Estimated by a model fitted to DFT

[ML-HSE06] ferroelectric orthorhombic HfO2, Zr at a Hf site paired with an extra, interstitial F atom: association energy for Zr_Hf(0) + F_i(-1) → Zr_Hf–F_i(-1) = 0.07 eV
[ML-estimated HSE06] silicon, Ag on Si's site next to C on Si's site: energy released by the reaction Ag_Si(0) + C_Si(0) → Ag_Si–C_Si(0) = 0.77 eV